# Predictions of a model fitted to DFT for possibly hypothetical materials (not calculations)

Calculations on CsSn$_{2}$Cl$_{5}$ in I4/mcm with ML-HSE06 yield an ε$_{∞}$ of 3.77.
With ML-r²SCAN+rVV10, we obtain for Cs$_{2}$Te$_{2}$ in Immm (remark: without LO-TO splitting) an ω$_{max}$(Γ) of 171 cm⁻¹.
Calculations on the (100) surface of PbCdS2 in P21/m with ML-r²SCAN+rVV10 yield a surface energy γ of 0.43 J m⁻².
Calculations on Pm-3m LaZn(100) on R-3 ZnGeO3(0001) with ML-r²SCAN+rVV10 (remark: this method failed a lab check) yield an interfacial work of separation of 2.49 J m⁻².
With ML-r²SCAN+rVV10, we obtain for the Rb$_{6}$Sr$_{9}$Zn$_{2}$I$_{28}$ (010) surface in C2/c (from the bulk band edges) an IP of 6.01 eV.
Calculations on Mn$_{2}$Nb$_{11}$FeGe$_{9}$ in C2/m with ML-r2SCAN yield a formation energy from the elements of -0.45 eV atom⁻¹.
With ML-r2SCAN, we obtain for Ni with N in solid solution (400 K) a GB segregation free energy of -0.93 eV.
With ML-r2SCAN, we obtain for amorphous Te27Si4Se45Ge24 (remark: a learned potential made the glass) a static relative permittivity ε$_{r}$ of 11.9.
With ML-r2SCAN, we obtain for a crystalline Ta$_{3}$Lu/amorphous ZrO$_{2}$ gate stack, interfacial oxygen 4.5 nm⁻² (remark: a learned potential made the glass) a rigid work of separation of 3.91 J m⁻².
Calculations on AgSnHg$_{2}$I$_{3}$Cl in Amm2 with ML-HSE06 yield a predicted E$_{g}$ of 0.44 eV.
With ML-r²SCAN+rVV10, we obtain for Ba$_{6}$Al$_{5}$CdSb$_{11}$ in Cmce a hole mass of 0.64 m0.
With ML-r2SCAN, we obtain for Ca$_{6}$AlZnIn$_{3}$Sn$_{3}$ in C2/m a formation energy from the elements of -0.56 eV atom⁻¹.
With ML-r2SCAN, we obtain for one copper and one indium atom with their lattice sites swapped in Sc$_{2}$Cu$_{2}$In in P4$_{2}$/mnm (charge: 0) a site-exchange energy for two neighboring atoms of 1.46 eV.
Calculations on YSc2Fe3 in Imm2 with ML-r2SCAN yield a shear modulus of 32.0 GPa.
With ML-HSE06 + SOC, we obtain for GaP/AlAs0.375Sb0.625 on In0.625Al0.375P(001) (remark: this method failed a lab check) a conduction band discontinuity ΔE$_{c}$ (positive if higher in AlAs$_{0.375}$Sb$_{0.625}$) of 0.17 eV.
Calculations on the interface of BaSnO$_{3}$ with BaZr$_{x}$Ge$_{1-x}$O$_{3}$ (x = 0.75), (001) orientation, at the in-plane lattice constant of La$_{0.5}$Bi$_{0.5}$In$_{0.5}$Y$_{0.5}$O$_{3}$ with an ML model of a dielectric-dependent hybrid + SOC (remark: this method failed a lab check) yield a conduction band discontinuity ΔE$_{c}$ (positive if higher in BaZr$_{0.75}$Ge$_{0.25}$O$_{3}$) of 2.56 eV.